Estimated by a model fitted to DFT

trigonal La$_{2}$O$_{3}$ (0001)/Ba$_{2}$PCl (10$\bar{1}$4) / ML-predicted r²SCAN+rVV10 / work of separation: 0.74 J m⁻²
Cmcm ZrSi2(021) on Fm-3m Rh(110) / ML-predicted r²SCAN+rVV10 / work of separation: 4.77 J m⁻²
Co (0001) deposited on B-terminated ScB$_{2}$ (0001) / ML-predicted r²SCAN+rVV10 (remark: this method has passed no lab check, and failed one on pairs that react) / work of separation: 5.38 J m⁻²
P6/mmm ScB2(0001) on R-3m TlBiTe2(0001) / ML-predicted r²SCAN+rVV10 (remark: this method failed a lab check: work of separation) / work of separation: 1.75 J m⁻²